Formula & Symmetry & Theory & Modulus of elasticity in shear [GPa] \\
\hline
HgCrPuO$_{6}$ & #15 & ML-r2SCAN+U & 31.4 \\